Estimates, from a fitted model

# ML-estimated thermal expansion coefficient [10⁻⁶ K⁻¹]; ML-estimated volume per atom [Å³ per atom]; ML-estimated highest phonon frequency [cm⁻¹]; ML-estimated bulk modulus B [gigapascals]; ML-estimated formation energy [eV/atom]
tetragonal Yb$_2$AlGe$_2$ [P4/mbm, tetragonal]: 14.7 20.8 290 76 -0.72
Ca$_{11}$Al$_3$C$_8$: 12.8 20.4 710 59 -0.28
MgAg$_2$SnTe$_4$: 6.1 32.4 250 36.1 -0.36
Nb$_{1.41}$Ru$_{0.59}$: 6.7 16.49 280 230 -0.23
ScSeBrO$_3$: 15.4 17.75 810 40.4 -2.1
TiTe$_{0.7}$Zr$_{0.3}$F$_{6.5}$: 18.2 16.03 730 19.2 -3.0
Ba$_2$Ni$_4$Sn$_6$Ag$_3$P$_{13}$: 12.6 20.2 360 74 -0.37
Ga$_{0.95}$Sn$_{0.05}$Mo$_4$N$_3$: 8.5 11.66 650 264 -0.39